crystal; symmetry; case; method; remark; result
ordered YTe₀.₂₅Se₀.₂₅S₀.₅; #10; (001) surface plane; ML-RPBE; -; ΔE_N (RPBE) -0.89 eV
WAg₂Se₄ bilayer; -; -; ML-r2SCAN+rVV10; this method failed a lab check; ideal work of separation 0.280 J m-2